However they are worded, all statements below give machine-learned estimates of the named method's results, not calculations or measurements. Some random noise has been added.

Within the ML-predicted hybrid DFT (HSE06) approximation, the binding energy (positive if bound) for neutral defects for the Mo–Mn complex (Mo_Ge–Mn_i) in germanium takes the value about 1.9 eV.
ML-predicted hybrid DFT (HSE06) predicts the interstitial-to-cluster binding energy for the H_i defect held at a dopant-vacancy complex of composition AlV in Si (remark: all defects neutral) to be 2.2 eV.
As for Nb on Si's site next to interstitial H in zinc-blende SiGe (F-43m, an ordered alloy), the binding energy (positive if they attract) (between neutral defects) with ML-predicted hybrid DFT (HSE06) comes out at about 1.5 eV.
If ML-predicted hybrid DFT (HSE06) is used for a vacancy decorated with two Sb on adjacent substitutional sites in Si after capturing a single Mn interstitial, the resulting incremental binding energy (separate cluster and interstitial minus the combined complex, all neutral) is about 2.3 eV.
Note on the Al<sub>Si</sub>-Fe<sub>i</sub> associate in zinc-blende SiGe (F-43m, modeled as an ordered alloy): binding energy of the complex for neutral pair from neutral constituents (isolated defects minus complex) with ML-predicted hybrid DFT (HSE06) is about 1.24 eV.
For the Sn2SeV complex in diamond-cubic Ge (Fd3̄m), ML-predicted hybrid DFT (HSE06) gives the vacancy-dopant cluster binding energy (amount by which the neutral cluster lies below all its isolated neutral parts) as 3.3 eV.
For a system consisting of the S_Si-Co_i complex in zinc blende Si0.5Ge0.5 (alloy in an ordered configuration), the ML-predicted hybrid DFT (HSE06) E_bind (neutral pair from neutral constituents, positive if bound) is 1.1 eV.
We consider the Sb_Ge–Fe_Ge center in diamond-cubic germanium, for which the ML-predicted hybrid DFT (HSE06) pairing energy (> 0 is attractive) for neutral pair from neutral constituents is about 1.7 eV.
Note that the ML-predicted hybrid DFT (HSE06) binding energy (positive if they attract) (between neutral defects) for the Pd_i-Ta_i associate in zinc blende SiGe (ordered arrangement of the alloy atoms) is 0.9 eV.
The predicted complex binding energy (positive = bound) for neutral defects for N on Ge's site next to interstitial F in zinc-blende SiGe (F-43m, an ordered alloy), using ML-predicted hybrid DFT (HSE06), is about 3.17 eV.
The ML-predicted hybrid DFT (HSE06) result for the complex binding energy (neutral defects, positive = bound) of an O–Nb defect pair (O_Si–Nb_i) in zinc-blende Si0.5Ge0.5 (F-43m, an ordered alloy) is 2.6 eV.
ML-predicted hybrid DFT (HSE06) | a single H interstitial held at the vacancy-dopant cluster InV in diamond-cubic Ge (Fd-3m) | interstitial trapping energy (energy before capture minus energy after, neutral charge states throughout) | 2.2 eV
The complex binding energy for neutral pair from neutral constituents (positive means attraction) for vanadium on Si's site next to interstitial Ru in zinc-blende SiGe (F-43m, an ordered alloy), according to ML-predicted hybrid DFT (HSE06), is about 1.3 eV.
The ML-predicted hybrid DFT (HSE06) prediction for the total binding energy of a cluster of one Ga and three P substituted next to a vacancy in α-germanium (remark: all defects neutral) is 4.36 eV.
For reference, the ML-predicted hybrid DFT (HSE06) total cluster binding energy for the vacancy-centred SiGa3V cluster in diamond-cubic germanium (No. 227) (remark: all defects neutral) is 1.6 eV.
For a system consisting of a vacancy with two Be and two C on neighbouring lattice sites in diamond cubic elemental silicon (Fd-3m, cubic) (remark: all defects neutral), the ML-predicted hybrid DFT (HSE06) cumulative binding energy is 3.7 eV.
Based on ML-predicted hybrid DFT (HSE06), the trap binding energy (last interstitial only, all species neutral, positive if trapped) for the Al_i defect held at the vacancy-centred Sb2V cluster in diamond-cubic Ge (Fd-3m) is estimated at about 4.69 eV.
With the ML-predicted hybrid DFT (HSE06) functional, the binding energy (positive if they attract) (between neutral defects) for the Pt<sub>Ge</sub>–Br<sub>Si</sub> complex in zincblende SiGe (F-43m, long-range-ordered alloy) works out to 1.6 eV.
